These calculated values have been blurred a little, so none is exact.

The approximate DFT (r2SCAN) value of the energy barrier for three-dimensional migration for migration of the C interstitial in TaN (P-6m2, WC-type) is about 2.27 eV.
Density functional theory with approximate hybrid DFT (HSE06) puts the migration energy for two-dimensional diffusion in the (0 0 1) plane for migration of the In interstitial in WS2 (P63/mmc, bulk 2H, charge state +1) (remark: r2SCAN's barrier changed by -0.28 eV from the smaller supercell to the larger, so it may not be converged in the cell's size) at 1.5 eV.
At the approximate hybrid DFT (HSE06) level, the energy barrier for three-dimensional migration for migration of the Ni interstitial in ordered In0.5Ga0.5As (P-4m2, ordered zinc-blende, charge state 0) is about 0.69 eV.
System: migration of the S interstitial in ZrO2 (P21/c, monoclinic, charge state -2) (remark: r2SCAN's barrier changed by +0.90 eV from the smaller supercell to the larger, so it may not be converged in the cell's size; The r2SCAN search in 240 sites also met a path whose top is at only about 1.1 eV); functional: approximate hybrid DFT (HSE06); migration energy for two-dimensional diffusion in the (1 0 0) plane: about 2.29 eV.
Our approximate DFT (r2SCAN) estimate of the migration energy for two-dimensional diffusion in the (0 0 1) plane for migration of the Zn interstitial in SnO (P4/nmm, tetragonal, charge state 0) is 0.28 eV.
Result for As-vacancy-assisted migration of As-site Te in GaAs (F-43m, zinc-blende, charge state +2) (remark: The guest and the vacancy have formal charges of one sign, so they may repel, and be kept together only by the definition; The lowest form's or the saddle's largest moves, in the smaller cell and then in HSE06, add up to over 0.8 Å, so HSE06's value is less sure), approximate hybrid DFT (HSE06) level, energy barrier for three-dimensional migration: about 2.8 eV.
With the approximate DFT (r2SCAN) functional, the E_mig along [0 1 0] for Ge migration by the interstitial mechanism in InGaZnO4 (P2/m, ordered crystalline, charge +4) (remark: In r2SCAN a form with the displaced host atom further from the guest, or the host further rearranged, lies up to 0.9 eV below the lowest compact form) works out to about 1.91 eV.
